Rough figures, taken from calculations and perturbed at random.

The approximate r2SCAN meta-GGA value of the interstitial site energy at the interface, referenced to the main interface site for the chlorine interstitial at the interface between In0.25Ga0.75N and the GaN(0001) substrate (2.85 x 10^14 cm^-2) is about 0.0 eV.
Question: For Sn in place of Ge or Si at the interface of Si0.75Ge0.25 on Si(001) (1.69×10¹⁴ per cm²) (remark: the alloy is an ordered stand-in), what is the energy at the substitutional site in the sixth Si atomic layer relative to the main interface site in approximate r2SCAN meta-GGA? Answer: about 0.0 eV.
For a substitutional S impurity (Ge or Si site) at the Si0.5Ge0.5-on-Si(111) interface (1.95 x 10^14 cm^-2) (remark: the alloy is an ordered stand-in), the approximate HSE06 hybrid DFT energy with respect to the main interfacial site when replacing Si in the silicon interior is 0.09 eV.
Within the approximate r2SCAN meta-GGA approximation, the substitutional impurity energy on the silicon site in the bulk region of Si0.5Ge0.5, referenced to the principal interface site for aluminum replacing germanium or silicon at the interface of Si0.5Ge0.5 grown on (001)-oriented germanium (1.55 x 10^14 cm^-2) (remark: the alloy is an ordered stand-in) takes the value about 0.23 eV.
In the approximate HSE06 hybrid DFT description of F as an interstitial at the interface of Si0.5Ge0.5 on Si(111) (1.95×10¹⁴ per cm²) (remark: the alloy is an ordered stand-in), the energy of an interstitial in bulk Si0.5Ge0.5 relative to the main interface site is 0.02 eV.
The approximate r2SCAN meta-GGA result for the energy for Ge-site substitution in the second Si0.5Ge0.5 atomic layer with respect to the main interfacial site of Br as an interstitial at the interface of Si0.5Ge0.5 on Si(110) (1.19×10¹⁴ per cm²) (remark: another sort of site lies lower; the alloy is an ordered stand-in) is -0.23 eV.
In this work, the ΔE vs. main interface site (As site, 3rd atomic layer of In0.5Ga0.5As) for Sb in place of As at the interface of In0.5Al0.5As on In0.5Ga0.5As(001) (1.44×10¹⁴ per cm²) at the approximate HSE06 hybrid DFT level is 0.0 eV.
